# Surrogate-model predictions for possibly hypothetical materials (not first-principles results)

ML-r²SCAN+rVV10 with HSE06 band edges run on 1L-WSi2N4 contacted by palladium(100) (remark: this method failed a lab check) finished: electron injection barrier = 1.08 eV
ML-r²SCAN+rVV10 with HSE06 band edges run on 1L-BiOBr contacted by tantalum nitride (110) (remark: this method failed a lab check) finished: electron injection barrier = -0.52 eV
ML-r²SCAN+rVV10 with HSE06 band edges run on 1L-Sb2Te3 contacted by palladium(100) (remark: this method failed a lab check) finished: electron injection barrier = 0.03 eV
ML-r²SCAN+rVV10 with HSE06 band edges run on monolayer WSSe (Se side down) on Cu3Au(111) (remark: this method failed a lab check) finished: electron injection barrier = 0.91 eV
ML-r²SCAN+rVV10 with HSE06 band edges run on 1L-BiOI contacted by Cu3Au(111) (remark: this method failed a lab check) finished: electron injection barrier = -0.45 eV
ML-r²SCAN+rVV10 with HSE06 band edges run on monolayer ZrSe3 on Ti2CCl2 (remark: this method failed a lab check) finished: electron injection barrier = 0.41 eV
ML-r²SCAN+rVV10 with HSE06 band edges run on 1L-HfSe2 contacted by molybdenum disilicide (110) (remark: this method failed a lab check) finished: electron injection barrier = 0.22 eV
ML-r²SCAN+rVV10 with HSE06 band edges run on 1L-InSe contacted by rhodium(111) (remark: this method failed a lab check) finished: electron injection barrier = 0.52 eV
ML-r²SCAN+rVV10 with HSE06 band edges run on monolayer TiS3 on Ru(11-20) (remark: this method failed a lab check) finished: electron injection barrier = 0.08 eV
ML-r²SCAN+rVV10 with HSE06 band edges run on 1L-HfSe2 contacted by zirconium silicon sulfide (remark: this method failed a lab check) finished: electron injection barrier = 0.28 eV
ML-r²SCAN+rVV10 with HSE06 band edges run on 1L-α-In2Se3 (octahedral indium down) contacted by zirconium nitride (100) (remark: this method failed a lab check) finished: electron injection barrier = -0.46 eV
ML-r²SCAN+rVV10 with HSE06 band edges run on 1L-GeS contacted by ruthenium dioxide (110) (remark: this method failed a lab check) finished: electron injection barrier = 1.50 eV
ML-r²SCAN+rVV10 with HSE06 band edges run on monolayer SnO on Pd(100) (remark: this method failed a lab check) finished: electron injection barrier = 2.08 eV
ML-r²SCAN+rVV10 with HSE06 band edges run on 1L-WSSe (Se side down) contacted by ruthenium(0001) (remark: this method failed a lab check) finished: electron injection barrier = 0.98 eV
ML-r²SCAN+rVV10 with HSE06 band edges run on 1L-PtSe2 contacted by gold(100) (remark: this method failed a lab check) finished: electron injection barrier = 0.86 eV
ML-r²SCAN+rVV10 with HSE06 band edges run on 1L-BiOBr contacted by rhenium(0001) (remark: this method failed a lab check) finished: electron injection barrier = -0.53 eV
ML-r²SCAN+rVV10 with HSE06 band edges run on monolayer WSSe (Se side down) on Os(0001) (remark: this method failed a lab check) finished: electron injection barrier = 0.96 eV
ML-r²SCAN+rVV10 with HSE06 band edges run on monolayer HfSe2 on Hf(0001) (remark: this method failed a lab check) finished: electron injection barrier = 0.22 eV
ML-r²SCAN+rVV10 with HSE06 band edges run on 1L-GaTe contacted by titanium disulfide (remark: this method failed a lab check) finished: electron injection barrier = 1.81 eV
ML-r²SCAN+rVV10 with HSE06 band edges run on 1L-h-BN contacted by niobium carbide (100) (remark: this method failed a lab check) finished: electron injection barrier = 2.13 eV
ML-r²SCAN+rVV10 with HSE06 band edges run on 1L-MoSSe (S side down) contacted by molybdenum disilicide (110) (remark: this method failed a lab check) finished: electron injection barrier = 0.38 eV
ML-r²SCAN+rVV10 with HSE06 band edges run on 1L-MoSSe (S side down) contacted by nickel(100) (remark: this method failed a lab check) finished: electron injection barrier = 0.68 eV
ML-r²SCAN+rVV10 with HSE06 band edges run on 1L-MoSi2N4 contacted by rhodium(110) (remark: this method failed a lab check) finished: electron injection barrier = 0.21 eV
ML-r²SCAN+rVV10 with HSE06 band edges run on 1L-PdSe2 contacted by cadmium(10-10) (remark: this method failed a lab check) finished: electron injection barrier = 0.66 eV
ML-r²SCAN+rVV10 with HSE06 band edges run on 1L-SnO contacted by copper(111) (remark: this method failed a lab check) finished: electron injection barrier = 1.47 eV
ML-r²SCAN+rVV10 with HSE06 band edges run on monolayer Bi2Te3 on 1T-TaS2 (remark: this method failed a lab check) finished: electron injection barrier = 0.06 eV
ML-r²SCAN+rVV10 with HSE06 band edges run on 1L-Bi2Te3 contacted by platinum(100) (remark: this method failed a lab check) finished: electron injection barrier = -0.44 eV
ML-r²SCAN+rVV10 with HSE06 band edges run on 1L-ZrS2 contacted by titanium disulfide (remark: this method failed a lab check) finished: electron injection barrier = 0.86 eV
ML-r²SCAN+rVV10 with HSE06 band edges run on monolayer h-BN on Sb(0001) (remark: this method failed a lab check) finished: electron injection barrier = 3.09 eV
ML-r²SCAN+rVV10 with HSE06 band edges run on monolayer α-In2Se3 (tetrahedral In down) on Ti(10-11) (remark: this method failed a lab check) finished: electron injection barrier = 0.44 eV
ML-r²SCAN+rVV10 with HSE06 band edges run on 1L-MoSSe (S side down) contacted by tantalum nitride (100) (remark: this method failed a lab check) finished: electron injection barrier = 0.42 eV
ML-r²SCAN+rVV10 with HSE06 band edges run on 1L-MoSe2 contacted by HfSiS (remark: this method failed a lab check) finished: electron injection barrier = 0.98 eV